Machine-learning estimates, not calculations

| Compound | Space group | System | Functional | Result |
|---|---|---|---|---|
| monoclinic ZrO2 | #14 | scandium-on-zirconium substitution neighboring a barium-on-zirconium substitution | estimated HSE | binding energy E_b for (Ba(Zr)–Sc(Zr))[0] formed from Ba(Zr)[+] + Sc(Zr)[-] (isolated defects minus complex) 0.92 eV |
| wurtzite GaN | P63mc | F on N's site next to interstitial Fe | ML-predicted HSE | binding energy E_b for (F(N)–Fe(i))[4+] formed from F(N)[2+] + Fe(i)[2+] (isolated defects minus complex) -1.85 eV |
| aluminum nitride AlN | - | chromium interstitial defect neighboring a titanium-on-aluminum substitution | ML-predicted HSE | binding energy E_b for (Ti(Al)–Cr(i))[4+] formed from Ti(Al)[+] + Cr(i)[3+] (isolated defects minus complex) -1.62 eV |
| α-quartz GeO2 | P3121 | Y on Ge's site next to interstitial Li | ML-HSE | binding energy E_b for Fermi energy at mid-gap (isolated defects minus complex) 1.14 eV |
| 4H-SiC | - | sulfur-on-carbon substitution neighboring a sulfur-on-carbon substitution | ML-predicted HSE | binding energy E_b for (S(C)–S(C))[4+] formed from S(C)[2+] + S(C)[2+] (isolated defects minus complex) -1.84 eV |
| zinc-blende Si0.5Ge0.5 | #216 | zinc-on-silicon substitution neighboring an antimony-on-silicon substitution, ordered alloy structure | ML-predicted HSE | binding energy E_b for neutral defects (isolated defects minus complex) 1.35 eV |
| 2H-MoS2 | - | tin-on-molybdenum substitution neighboring a chlorine-on-sulfur substitution | ML-estimated HSE | binding energy E_b for Fermi energy at the conduction band edge (isolated defects minus complex) 0.81 eV |
| zinc-blende CdTe | F-43m | Al on Cd's site next to a vacancy of Te | surrogate HSE | binding energy E_b for (Al(Cd)–V(Te))[3+] formed from Al(Cd)[+] + V(Te)[2+] (isolated defects minus complex) -0.7 eV |
| α-quartz SiO2 | P3221 | B on Si's site next to Se on O's site | surrogate HSE | binding energy E_b for Fermi energy at mid-gap (isolated defects minus complex) 0.63 eV |
| Si | - | silver–vacancy pair | estimated HSE | binding energy E_b for (Ag(Si)–V(Si))[2-] formed from Ag(Si)[-] + V(Si)[-] (isolated defects minus complex) 3.02 eV |
| HfZrO4 | Pc | K on Hf's site next to W on Zr's site, an ordered alloy | ML-estimated HSE | binding energy E_b for (K(Hf)–W(Zr))[2+] formed from K(Hf)[0] + W(Zr)[2+] (isolated defects minus complex) 0.45 eV |
| α-Al2O3 | - | tellurium-on-oxygen substitution neighboring a beryllium-on-aluminum substitution | surrogate HSE | binding energy E_b for (Be(Al)–Te(O))[+] formed from Be(Al)[-] + Te(O)[2+] (isolated defects minus complex) 2.43 eV |